According to ML-r²SCAN, ZrRuSi on 6H-SiC(0001) has an interfacial energy of 1.77 J/m2.
According to ML-r²SCAN, a film of V3Si on β-Ga2O3(100) has an interfacial energy of -0.08 J/m2.
At the ML-r²SCAN level, NbAu2 on AlP(110) shows an interfacial energy of 1.21 J/m2.
At the ML-r²SCAN level, a film of Sc5Si3 on InGaP2(110) shows an interfacial energy of -0.75 J/m2.
According to ML-r²SCAN, a film of ScPt on AlN(000-1) has an interfacial energy of 1.61 J/m2.
According to ML-r²SCAN, ZrGe2 on α-Ga2O3(11-20) has an interfacial energy of -2.56 J/m2.
According to ML-r²SCAN, a film of ErZn12 on GaN(0001) has an interfacial energy of 1.23 J/m2.
At the ML-r²SCAN level, a film of YNi3 on CdSe(10-10) shows an interfacial energy of -0.55 J/m2.
According to ML-r²SCAN, a film of Pd5In3 on GaN(10-10) has an interfacial energy of 1.63 J/m2.
According to ML-r²SCAN, a film of Pt3Si on SiGe(001) has an interfacial energy of -0.23 J/m2.
According to ML-r²SCAN, a film of V3Ir on Si(001), with segregated Ge has an interfacial energy of 0.99 J/m2.
At the ML-r²SCAN level, a film of TaV2 on InP(001) shows an interfacial energy of -0.38 J/m2.